Machine-learning estimates, not calculations

a LaInO3(100)/CoAl2O4(110) stack was studied in surrogate r2SCAN+rVV10, where its work of separation (WoS) equals 3.02 J/m².
a TiSb2(110)/Ag3Sn(001) stack was studied in surrogate r2SCAN+rVV10, where its work of separation (WoS) equals 1.8 J/m².
P4/mmm FePt(100) on R-3m B13C2(01-12) was studied in surrogate r2SCAN+rVV10, where its work of separation (WoS) equals 4.23 J/m².
Ba(110) on TiAl-ended Ti3AlC(111) (antiperovskite structure) was studied in surrogate r2SCAN+rVV10 (remark: this method has passed no lab check, and failed one on pairs that react), where its interfacial cleavage energy equals 1.67 J/m².